Surrogate-model predictions for real and hypothetical materials.

| compound | space group | case | functional | remark | result |
|---|---|---|---|---|---|
| LaYMo2N6 | P42/mnm, tetragonal | neutral N vacancy, N-rich limit | ML-r2SCAN | - | energy of formation 1.15 eV |
| Cu3P4S3Br3 | Pnma | Se on Br's site | ML-DD-RSH-CAM | further charges may be stable | acceptor level (0/−) above E_v 1.92 eV |
| Rb3Al3OSe4S | P-1, triclinic | temperature: 300 | ML-r2SCAN | - | mean κ_lat at 300 K with no phonon–isotope scattering (r2SCAN phonon BTE) 0.51 W/m·K |
| boron aluminum tin oxide glass (Al/(B+Al+Sn) = 0.26, Sn/(B+Al+Sn) = 0.05) | - | - | ML-r2SCAN+rVV10 | a learned potential made the glass | modulus of elasticity in tension 51.0 GPa |
| YPbNbO6 | P42nm | - | ML-HSE06 | - | ion-clamped dielectric constant 4.77 |
| Mn6Zn4Fe6F3 | P4/mmm, tetragonal | - | ML-r2SCAN | - | formation enthalpy -0.52 eV atom⁻¹ |
| Ba2CuZnO4 | P-4, tetragonal | - | ML-r2SCAN+U+rVV10 | - | compression modulus 97 GPa |
| K10Co4O9(01-1) surface | P1, triclinic | - | ML-r2SCAN | - | E_surf 0.36 J m⁻² |
| Rh5ZnIn6(100) surface | Pmmm, orthorhombic | - | an ML model of the study of adsorption in HSE06 (starting from r2SCAN's structures) | - | adsorption energy E_ads of O at the HSE06 level 0.96 eV |
| Ba3Tm4O9(02-27) surface | R3, rhombohedral | - | ML-r2SCAN | - | E_surf 1.13 J m⁻² |
| CaPt2MgSn | P21/m | - | ML-r2SCAN | - | modulus of elasticity in shear 22.3 GPa |
| barium orthogermanate (Ba2GeO4) | P21/c, monoclinic | (100) surface, from the bulk band edges | ML-HSE06 | - | E_vac − E_VBM 5.84 eV |